compound, space group, functional, shear modulus [GPa]
Li4CaZn2, #65, ML-r2SCAN, 11.1